Surrogate-model predictions

With ML-predicted HSE06 hybrid DFT, we obtain for the F$_\text{i}$–As$_\text{Hf}$ complex in baddeleyite-type hafnium oxide (remark: shallow levels aren't counted) a (0/2−) CTL above the VBM of 3.48 eV.
With estimated HSE06 hybrid DFT, we obtain for the Sr$_\text{Ga}$–C$_\text{Ga}$ complex in gallium nitride (remark: shallow levels aren't counted) a (2+/+) CTL above the VBM of 0.06 eV.
Calculations on the Ti$_\text{Al}$–Ga$_\text{O}$ complex in theta-alumina with ML-predicted HSE06 hybrid DFT (remark: shallow levels aren't counted) yield a (−/2−) CTL above the VBM of 6.25 eV.
With ML-HSE06 hybrid DFT, we obtain for the Mn$_\text{i}$–Au$_\text{C}$ complex in 4H-silicon carbide (space group No. 186) (remark: shallow levels aren't counted) a (2+/+) CTL above the VBM of 0.78 eV.
Calculations on the Zn$_\text{Si}$–Nb$_\text{Si}$ complex in quartz (silica) (space group No. 154) with surrogate HSE06 hybrid DFT (remark: shallow levels aren't counted) yield a (0/−) CTL above the VBM of 1.96 eV.